The following values are all machine-learning estimates of the named functional's results, rather than calculations or measurements. Some random noise has been added.

Surrogate HSE06 predicts the pair binding energy (neutral charge states, negative if unbound) for the nearest-neighbour pair of Sc on the Si sublattice and an extra Au atom between lattice sites in SiGe (F-43m) to be 2.4 eV.
The short answer is that the surrogate HSE06 pair stabilization energy (energy saved by combining two neutral defects into a neutral complex) for substitutional Te and an interstitial Cl atom side by side in silicon is 0.4 eV.
When a single Au interstitial next to a single Ag atom replacing Si in silicon is treated with surrogate HSE06, the neutral complex binding energy is 1.4 eV.
What does surrogate HSE06 give for the binding energy (separated minus paired, all defects neutral) of substitutional La with one Co atom in an interstitial position as its nearest neighbour in silicon? 2.03 eV.
With surrogate HSE06, the total complex binding energy (summed formation energies of the neutral constituents minus that of the neutral cluster) for a vacant site bordered by one Sn and two Te in substitutional positions in Ge is 5.39 eV.
Surrogate HSE06 interstitial trapping energy (energy before capture minus energy after, neutral charge states throughout) for germanium containing an interstitial H atom attached to a single Sb2V defect: 1.95 eV.
